Crystal  Symmetry  Method  Result
TbZr2In4Au2  C2/m  ML-r²SCAN  mean acoustic wave velocity 2.30 km/s
IrGeSe  P213  ML-r²SCAN  energy separation between the two lowest conduction bands 0.07 eV